Neural-network predictions for real and hypothetical materials.

## NiPtTeO6 in P42nm
ML-r2SCAN+U results
hole mass: 6.1 m_0

## NaSbO3/SrZrO3 interface on Ba0.5Pb0.5TiO3(001)
an ML model of a dielectric-dependent hybrid + SOC results
remark: this method failed a lab check
band offset VBM(NaSbO3) − VBM(SrZrO3): -0.26 eV